Learned estimates of DFT results for known or invented materials

compound; space group; case; theory; remark; result
amorphous Cr66Sr34 oxide; -; -; ML-r2SCAN+rVV10; a learned potential made the glass; formation energy E_f -2.50 eV/atom
monoclinic Ag10As3Rh7S20; Cm, #8; -; ML-r2SCAN+rVV10; -; bulk elastic modulus 87 GPa
Te54Si21Ag13Se12 glass; -; -; ML-r2SCAN+rVV10; a learned potential made the glass; Young modulus 24.9 GPa
(011) triclinic AgCo2(PO4)(SO4)2 surface; P-1, #2; from the bulk band edges; ML-DFT (r2SCAN); -; ionization potential 7.80 eV
Ca3SiO5; I4/mcm; (112) surface, from the bulk band edges; ML-DFT (r2SCAN); -; ionization potential 3.20 eV
amorphous W58B32Ta10; -; -; ML-DFT (r2SCAN); "a learned potential made the glass; the modulus is about 15% above a fully relaxed glass's"; Young modulus 286 GPa
hexagonal Pr7ScIn7SnOs8; P-62m, #189; -; ML-DFT (r2SCAN); -; bare plasma frequency ωpl 2.12 eV
monoclinic SrAl2Ge2O8; P21/c, #14; gallium-on-aluminum substitution; ML-r2SCAN with HSE06 band edges; further charges may be stable; (+1/0) level relative to the valence band maximum 0.96 eV
Si covered by a-Ta0.7Sr0.3O1.25N0.53; -; -; ML-r2SCAN with hybrid band edges; "a learned potential made the glass; this method failed a lab check"; electron barrier height 0.70 eV
ScSe(100) (Fm-3m)/HfN(100) (Fm-3m) interface; -; -; ML-r2SCAN+rVV10; this method failed a lab check; W_sep 1.18 J m⁻²
orthorhombic strontium aluminum arsenide Sr3AlAs3; Pnma, #62; -; ML-r2SCAN+rVV10; -; predicted band gap 1.04 eV
Sr9LaY8Sn6Au27; R3m; -; ML-DFT (r2SCAN); -; formation energy per atom -0.82 eV/atom